Surrogate-model predictions

P2₁/c Pd₇Se₂(101̄) covered by Pm3̄n V₃Si(100) by surrogate r2SCAN+rVV10 => work of separation 4.2 J/m²